Ru₈Pd₂Ni₃ (Cmmm) by ML-r2SCAN => Fermi velocity v_F (rms) 3.31 ×10⁵ m/s
Bi₇Mn₁₀ (P-31m) by ML-r2SCAN => Fermi velocity v_F (rms) 3.20 ×10⁵ m/s
Al₂Mg₆Y₂SrBa (R3m) by ML-r2SCAN => Fermi velocity v_F (rms) 3.73 ×10⁵ m/s
IrV₃ (Fm-3m) by ML-r2SCAN => Fermi velocity v_F (rms) 4.26 ×10⁵ m/s
MgGaIr4 (F-43m) by ML-r2SCAN => Fermi velocity v_F (rms) 3.20 ×10⁵ m/s
Al₂Ti₂Ga (P4/mbm) by ML-r2SCAN => Fermi velocity v_F (rms) 2.91 ×10⁵ m/s
Ga₃Ir₄La₂P (P-4m2) by ML-r2SCAN => Fermi velocity v_F (rms) 4.25 ×10⁵ m/s
Ir₄La₄Ge₃ (C2/c) by ML-r2SCAN => Fermi velocity v_F (rms) 2.66 ×10⁵ m/s
Sn2FeIr3 (R-3m) by ML-r2SCAN => Fermi velocity v_F (rms) 3.70 ×10⁵ m/s
Pb₅Ir₄ (Fmmm) by ML-r2SCAN => Fermi velocity v_F (rms) 3.79 ×10⁵ m/s
RbZn₆Sb₅Ir₅ (Imm2) by ML-r2SCAN => Fermi velocity v_F (rms) 4.25 ×10⁵ m/s
NHf₄S₈ (F-43m) by ML-r2SCAN => Fermi velocity v_F (rms) 2.20 ×10⁵ m/s
GaAuRhLa₂ (P2₁/m) by ML-r2SCAN => Fermi velocity v_F (rms) 3.21 ×10⁵ m/s
PdFe₃La₂ (P6₃/mmc) by ML-r2SCAN => Fermi velocity v_F (rms) 2.14 ×10⁵ m/s
Sn₂VZr₃ (Cmmm) by ML-r2SCAN => Fermi velocity v_F (rms) 2.76 ×10⁵ m/s
Ga₇Zn₅Ca (Imm2) by ML-r2SCAN => Fermi velocity v_F (rms) 9.3 ×10⁵ m/s
AgMnBi2Se4 (I-42m) by ML-r2SCAN+rVV10 => Fermi velocity v_F (rms) 3.54 ×10⁵ m/s
Fe₄Gd₅PrSi₄B (P6/mmm) by ML-r2SCAN => Fermi velocity v_F (rms) 2.43 ×10⁵ m/s
Ru₂EuSi₂ (I4/mmm) by ML-r2SCAN => Fermi velocity v_F (rms) 3.25 ×10⁵ m/s
SnW₂Zn₂ (I4/mmm) by ML-r2SCAN => Fermi velocity v_F (rms) 6.01 ×10⁵ m/s
Hf2RuZn (P4/mmm) by ML-r2SCAN => Fermi velocity v_F (rms) 5.10 ×10⁵ m/s
Y6Ge2PTe3 (C2/m) by ML-r2SCAN => Fermi velocity v_F (rms) 6.66 ×10⁵ m/s
Ir₆Zn₄V₃Ti (Im-3) by ML-r2SCAN => Fermi velocity v_F (rms) 3.05 ×10⁵ m/s
MnAgS₂ (P6₃/mmc) by ML-r2SCAN => Fermi velocity v_F (rms) 3.15 ×10⁵ m/s
TiPdLaS₃ (P2₁/m) by ML-r2SCAN => Fermi velocity v_F (rms) 2.22 ×10⁵ m/s
Sn₂IrRh₄V (P4/mmm) by ML-r2SCAN => Fermi velocity v_F (rms) 2.68 ×10⁵ m/s
Mn3Pt (I4/mmm) by ML-r2SCAN => Fermi velocity v_F (rms) 4.26 ×10⁵ m/s
AuRhBa₆ (C2/m) by ML-r2SCAN+rVV10 => Fermi velocity v_F (rms) 3.20 ×10⁵ m/s
TaCuTe₄ (P-6m2) by ML-r2SCAN+rVV10 => Fermi velocity v_F (rms) 3.46 ×10⁵ m/s
In₂IrNi (Cmcm) by ML-r2SCAN => Fermi velocity v_F (rms) 5.68 ×10⁵ m/s
Ti6Ni2N (Pnnm) by ML-r2SCAN => Fermi velocity v_F (rms) 1.56 ×10⁵ m/s
VNi9Ga2 (P4/mmm) by ML-r2SCAN => Fermi velocity v_F (rms) 2.10 ×10⁵ m/s